Approximate values: calculated results with some random noise added.

Based on approximate DFT-r2SCAN, the Ea for diffusion for migration of the Sn_Ru–V_Ru pair in ruthenium (Ru) is estimated at 4.33 eV.
The entry for In migration by the vacancy mechanism in Rh (Fm-3m, fcc, on Rh's site, paired with a vacancy of Rh) records the approximate DFT-r2SCAN Ea for diffusion as about 3.26 eV.
Q: What is the approximate DFT-r2SCAN Ea for diffusion for migration of the Si_Ni–V_Ni pair in nickel (Ni)? A: about 2.51 eV.
In the approximate DFT-r2SCAN description of W migration by the vacancy mechanism in Ta (Im-3m, bcc, on Ta's site, paired with a vacancy of Ta), the Ea for diffusion is about 4.8 eV.
Here the Ea for diffusion for migration of the Sn_Nb–V_Nb pair in niobium (Nb) is given by approximate DFT-r2SCAN as 2.99 eV.
Approximate DFT-r2SCAN predicts the Ea for diffusion for In migration by the vacancy mechanism in Nb (Im-3m, bcc, on Nb's site, paired with a vacancy of Nb) to be about 3.3 eV.
